Output of a DFT surrogate:

tetragonal Ba₂CaWO₆ (112) covered by trigonal MgBr₂ (0001); ML-r2SCAN+rVV10 (remark: this method failed a lab check); work of separation: 0.28 J/m²
α-Zn₂SiO₄ (21-31) covered by hexagonal AuSn (10-11); ML-r2SCAN+rVV10 (remark: this method failed a lab check); work of separation: 1.05 J/m²
zinc-blende BeTe (100) covered by cubic MgRh₂O₄ (110); ML-r2SCAN+rVV10 (remark: this method failed a lab check); work of separation: 2.62 J/m²
I41/amd HfSiO4(101) on Fd-3m Si(110), fit 3; ML-r2SCAN+rVV10 (remark: this method failed a lab check); work of separation: 0.92 J/m²
hexagonal LiO (11-20) covered by cubic Si (110), fit 2; ML-r2SCAN+rVV10 (remark: this method failed a lab check); work of separation: 4.55 J/m²
rhombohedral BaNiF₆ (10-10) covered by body-centered tetragonal In (101); ML-r2SCAN+rVV10 (remark: this method failed a lab check); work of separation: 1.91 J/m²
cubic LiI (100) covered by L12 ScRh₃ (100); ML-r2SCAN+rVV10 (remark: this method failed a lab check); work of separation: 1.04 J/m²
Fm-3m CaO(100) on Pmc21 AlGaN2(100) [wurtzite (11-20)]; ML-r2SCAN+rVV10 (remark: this method failed a lab check); work of separation: 1.37 J/m²
Pm-3n V3Sn(100) on C2/m MnPS3(001); ML-r2SCAN+rVV10 (remark: this method failed a lab check); work of separation: 1.95 J/m²
cubic SrTiO₃ (100) covered by tetragonal NbP (001); ML-r2SCAN+rVV10 (remark: this method failed a lab check); work of separation: 2.67 J/m²
cubic ThN (110) covered by tetragonal HgI₂ (001), fit 2; ML-r2SCAN+rVV10 (remark: this method failed a lab check); work of separation: 1.91 J/m²
P63mc CdBr2(0001) [4H polytype] on R-3m CuAlO2(01-12); ML-r2SCAN+rVV10 (remark: this method failed a lab check); work of separation: 0.31 J/m²
cubic CsHgF₃ (100) covered by orthorhombic ZnSb (010); ML-r2SCAN+rVV10 (remark: this method failed a lab check); work of separation: 1.58 J/m²
Pm-3m PdCu3(111) on Fm-3m BaO(100); ML-r2SCAN+rVV10 (remark: this method failed a lab check); work of separation: 0.88 J/m²
P-3m1 BaMg2P2(0001) on R-3m Pt2Te3(0001); ML-r2SCAN+rVV10 (remark: this method failed a lab check); work of separation: 0.53 J/m²
trigonal MgCl₂ (0001) covered by cubic Ir (100); ML-r2SCAN+rVV10 (remark: this method failed a lab check); work of separation: 0.34 J/m²